Estimates, from a fitted model

ML-estimated formation energy [eV/atom]
YbGe: -0.81
Tb4Cr23Ni6: 0.00
Y5Yb24: -0.04
K4Yb2S5: -1.81
InFe2: 0.08
Ce2MgN3: -1.60
ScTlCr2O8: -2.04
KB0.9Ba0.1F4: -3.31
CuGaZn2: -0.13
La3Mg22: -0.09
ScRu3: -0.22
H7MoIO10: -0.99
CaFeH16O8Cl4: -1.22
TlAu3S2: -0.13
ZnPdCl4: -1.01
BiErO3 (#62): -2.56